Values estimated by a neural network for materials that may not exist (not calculations):

Within ML-r2SCAN+rVV10 with HSE06 band edges, PbF2(110)/CaSe(100), lattice match 2 is found to have a valence offset (film less substrate) of -2.86 eV.
the Bi4Te3S3 homobilayer was studied in ML-r2SCAN+rVV10 (remark: this method failed a lab check), where its work of separation equals 0.283 J/m².
MoSiAs in #129 was studied in ML-DFT-PBEsol, where its bulk modulus equals 173 GPa.
Within ML-DFT-r2SCAN, TaSi7 in #229 is found to have a mean linear thermal expansion at 300 K of 5.8 ppm/K.
Within ML-DFT-HSE06, MgP4Te in #31 is found to have a predicted band gap of 0.72 eV.
Within ML-DFT-HSE06, VIrGe in #216 is found to have an electronic permittivity of 21.7.
amorphous tantalum niobium titanium oxide (Ta0.68Nb0.2Ti0.12O2.44) was studied in ML-r2SCAN+rVV10 (remark: a learned potential made the glass), where its formation energy equals -3.02 eV/atom.
Rb3GeS2 in #189 was studied in ML-r2SCAN+rVV10, where its hole mass equals 1.96 m_e.
amorphous Se-Zr-Sb (35 at.% Zr and 19 at.% Sb, balance Se) was studied in ML-r2SCAN with HSE06's shift (remark: a learned potential made the glass; this method failed a lab check), where its predicted Tauc gap equals 1.65 eV.
U2Sc in #12 was studied in ML-r2SCAN, from the Fermi surface, where its mean plasma frequency equals 2.88 eV.
Within ML-r2SCAN+rVV10, CaSrMgSbAs in #36 (remark: without LO-TO splitting) is found to have a highest zone-center phonon of 277 cm⁻¹.
RuAg(SiO3)2 in R-3 was studied in ML-DFT-r2SCAN, where its electron effective mass equals 14.0 electron masses.
Within ML-r2SCAN with HSE06 band edges, CoSi2 on H-terminated diamond(111) (remark: this method failed a lab check) is found to have an electron barrier of 4.83 eV.
Within ML-DFT-r2SCAN, InZrTaO6 in #163 (remark: without LO-TO splitting) is found to have a highest zone-center phonon of 750 cm⁻¹.
amorphous niobium hafnium lead oxide (Nb0.7Hf0.2Pb0.1O2.25) was studied in ML-r2SCAN with HSE06's shift (remark: a learned potential made the glass; this method failed a lab check), where its predicted Tauc gap equals 4.13 eV.
the GaN(000-1)–Er2Pt interface was studied in ML-r2SCAN with HSE06 band edges (remark: this method failed a lab check; 4f levels left out), where its electron barrier equals 0.43 eV.
Within ML-r2SCAN+rVV10, a CoGa3(001)/NaF(100) stack (remark: this method failed a lab check) is found to have a work of separation of 0.43 J/m².
Within an ML model of a dielectric-dependent hybrid + spin-orbit coupling, the β-Al1.25Ga0.75O3/β-Al1.5In0.25Ga0.25O3 heterojunction, (010) orientation, at the in-plane lattice constant of β-Al0.5Ga1.5O3 (remark: this method failed a lab check) is found to have a hole barrier from the first layer into the second of 0.13 eV.
Pd3B on AlP(001) was studied in ML-DFT-r2SCAN, where its interface energy equals 0.48 J/m².
Cs2KLuCl6 in #225 was studied in ML-r2SCAN+rVV10, where its shear modulus equals 10.2 GPa.
Within an ML model of a learned potential, amorphous As59Se32Te9 is found to have a density of 4.51 g/cm³.
Mn7Sn in #139 was studied in ML-DFT-r2SCAN, where its shear modulus equals 48.7 GPa.
Within ML-r2SCAN+rVV10, amorphous (Zr0.74Ti0.26)O2 (remark: a learned potential made the glass) is found to have a Young's modulus of 137 GPa.
Within ML-HSE06 + spin-orbit coupling, the Si0.8125Ge0.1875/Si0.875Ge0.125 heterojunction, (001) orientation, at the in-plane lattice constant of Si0.125Ge0.875 (remark: this method failed a lab check) is found to have a hole barrier from the first layer into the second of 0.03 eV.